# Approximate values from a learned model for real and hypothetical materials (not first-principles results)

- 4H-SiC(000-1)/TiC interface: ML-r2SCAN with HSE06 band edges (remark: this method failed a lab check) electron barrier 0.36 eV
- SiGe(110)/AuCu₃ interface: ML-r2SCAN with HSE06 band edges (remark: this method failed a lab check) electron barrier 0.73 eV
- ErSb on GaN(000-1): ML-r2SCAN with HSE06 band edges (remark: this method failed a lab check; 4f levels left out) electron barrier 0.44 eV
- 6H-SiC(0001)/ErSb interface: ML-r2SCAN with HSE06 band edges (remark: this method failed a lab check; 4f levels left out) electron barrier 1.19 eV
- CdZnTe₂(110)/Rh₂P interface: ML-r2SCAN with HSE06 band edges (remark: this method failed a lab check) electron barrier 0.66 eV
- Si(100)/La₂Ni₃ interface: ML-r2SCAN with HSE06 band edges (remark: this method failed a lab check) electron barrier 0.31 eV
- YIr2 on SiGe(110): ML-r2SCAN with HSE06 band edges (remark: this method failed a lab check) electron barrier 0.65 eV
- Si(111)/TiNi₂Ga interface, with Ba segregation: ML-r2SCAN with HSE06 band edges (remark: this method failed a lab check) electron barrier 0.29 eV